Wherever a method is named below, the value is a machine-learned estimate of what it would give, not a calculation or measurement. Some random noise has been added.

Within the ML-estimated hybrid DFT (HSE06) approximation, the pair binding energy (energy released on pairing) for neutral defects for interstitial Ta next to interstitial Pd (Ta$_{\mathrm{i}}$–Pd$_{\mathrm{i}}$) in cubic zinc selenide takes the value about 1.60 eV.
For a system consisting of the complex formed by aluminum at an interstitial site and lithium at an interstitial site in rutile GeO2 (P42/mnm), the ML-estimated hybrid DFT (HSE06) binding energy (positive if they attract) (between neutral defects) is 0.37 eV.
Next is an interstitial Ta atom adjacent to Ga-site W in alpha-gallium nitride, where ML-estimated hybrid DFT (HSE06) puts the E_bind (neutral pair from neutral constituents, positive = bound) at 0.16 eV.
Note that the ML-estimated hybrid DFT (HSE06) binding energy (neutral pair from neutral constituents, isolated defects minus complex) for the Al-Ni pair (Alᵢ–Niᵢ) in zinc-blende cadmium(II) telluride (F-43m) is 1.32 eV.
For reference, the ML-estimated hybrid DFT (HSE06) pair binding energy for neutral pair from neutral constituents (energy cost of separating the pair) for Cl_i-Al_i in tetragonal GeO2 is about 2.5 eV.
The ML-estimated hybrid DFT (HSE06) prediction for the binding energy of the complex (positive = bound) for neutral pair from neutral constituents of Br on O's site next to Co on Hf's site in HfO2 (Pca21) is 5.7 eV.
For the defect-pair binding energy of the O_Se substitutional defect directly beside the Sb-on-Se substitution in 1L WSe$_{2}$ (remark: all defects neutral), ML-estimated hybrid DFT (HSE06) yields about 0.5 eV.
ML-estimated hybrid DFT (HSE06) predicts the pairing energy for neutral pair from neutral constituents (positive means attraction) for H at the N position complexed with Cd at the B position in zincblende BN to be about 4.3 eV.
For a system consisting of an oxygen vacancy adjacent to a fluorine-on-oxygen substitution in ZrSiO4 (I4_1/amd), the ML-estimated hybrid DFT (HSE06) E_bind (neutral pair from neutral constituents, positive means attraction) is 0.70 eV.
The ML-estimated hybrid DFT (HSE06) prediction for the binding energy E_b (positive means attraction) for neutral defects of Cl on O's site next to vanadium on Ge's site in rutile GeO2 (P42/mnm) is 0.87 eV.
For Co_i–V_Ga in monoclinic IGZO (#10, ordered mixed crystal), the complex binding energy (energy released on pairing) for neutral pair from neutral constituents at the ML-estimated hybrid DFT (HSE06) level of theory is 7.1 eV.
The ML-estimated hybrid DFT (HSE06) value of the association energy for neutral defects (positive = bound) for N on O's site next to interstitial vanadium in rutile TiO2 (P42/mnm) is 3.4 eV.
If ML-estimated hybrid DFT (HSE06) is used for a complex of La incorporated on the In sublattice and As incorporated on the P sublattice (La(In)–As(P)) in zinc-blende InP, the resulting binding energy (positive if they attract) (between neutral defects) is about 0.4 eV.
The short answer is that the ML-estimated hybrid DFT (HSE06) binding energy (positive if they attract) (between neutral defects) for a pair made of the Cr interstitial and the Ta interstitial in cadmium telluride is 3.7 eV.
